Rough figures, taken from calculations and perturbed at random

formula; case; functional; remark; location of ε(0/-1) above the valence band edge [eV]
m-HfO2; interstitial nitrogen; approximate HSE06; N_i can rearrange into a lower defect; 3.14